# Learned estimates of DFT results for real and hypothetical materials (not first-principles results)

Crystal	Space group	Functional	Remark	Result
SnIr2O6(2 1 0) surface	P-421m, no. 113	an ML model of the study of adsorption in HSE06+D4 (starting from r2SCAN+rVV10's structures)	-	adsorption energy of CO by HSE06+D4 -2.58 eV
a-Si0.74Bi0.15Zr0.11Ox	-	ML-r2SCAN with HSE06's shift	a learned potential made the glass; this method failed a lab check	estimated Tauc gap 5.12 eV